Estimates, from a fitted model

# ML-estimated phonon thermal conductivity [W/(m K)]; ML-estimated shear modulus [gigapascals]; ML-estimated linear thermal expansion coefficient [ppm/K]
BaS$_2$P$_4$, 1.82 15.5 13.5